Values estimated by a neural network:

NbS4 [C2/c], at 300 K
functional: ML-r²SCAN+rVV10
median heat-carrier speed: 2.73 km/s

Rh4Sn2Fe14InY7 [R-3m]
functional: ML-r²SCAN
μ_0M_s: 0.837 T